Machine-learning estimates, not calculations

I41/amd MoB(001) on Fm-3m TiN(100) | ML-predicted r2SCAN+rVV10 | work of separation 3.51 J/m²
GaP (111)B/GaAs (111)A | ML-predicted r2SCAN+rVV10 | work of separation 2.49 J/m²
P42/mnm MoO2(100) on P-31c Ti3O(10-10) | ML-predicted r2SCAN+rVV10 | work of separation 3.38 J/m²
Fm-3m Cu(100) on P4/nmm TmOI(001) | ML-predicted r2SCAN+rVV10 (remark: this method failed a lab check: work of separation) | work of separation 0.6 J/m²
LuIr2 (111)/ilmenite-type CaSnO3 (01-12) | ML-predicted r2SCAN+rVV10 (remark: this method failed a lab check: work of separation) | work of separation 2.31 J/m²
NbIr (100)/LaRhO3 (001) | ML-predicted r2SCAN+rVV10 (remark: this method failed a lab check: work of separation) | work of separation 4.48 J/m²
ZrGe2 (001)/Er (10-10) | ML-predicted r2SCAN+rVV10 | work of separation 2.75 J/m²
VB2 (10-12)/Pt (110) | ML-predicted r2SCAN+rVV10 | work of separation 5 J/m²
Pd3Sn (100)/Bi2MoO6 (110) | ML-predicted r2SCAN+rVV10 (remark: this method failed a lab check: work of separation) | work of separation 1.19 J/m²
Fddd TiSi2(001) on Fm-3m PbF2(111) | ML-predicted r2SCAN+rVV10 (remark: this method failed a lab check: work of separation) | work of separation 1.2 J/m²
BaMoO3 (110)/SrHfO3 (010) | ML-predicted r2SCAN+rVV10 (remark: this method failed a lab check: work of separation) | work of separation 1.61 J/m²
InBi (001)/NdSe (100) | ML-predicted r2SCAN+rVV10 | work of separation 0.74 J/m²
CoB (001)/Cu2O (111) | ML-predicted r2SCAN+rVV10 (remark: this method failed a lab check: work of separation) | work of separation 2.88 J/m²
Co2MnGe (111)/MgO (100) | ML-predicted r2SCAN+rVV10 (remark: this method failed a lab check: work of separation) | work of separation 1.36 J/m²
Cu (100)/SnTe (100) | ML-predicted r2SCAN+rVV10 (remark: this method failed a lab check: work of separation) | work of separation 1.55 J/m²
MnPd (110)/hexagonal GaN (10-10) | ML-predicted r2SCAN+rVV10 (remark: this method failed a lab check: work of separation) | work of separation 2.2 J/m²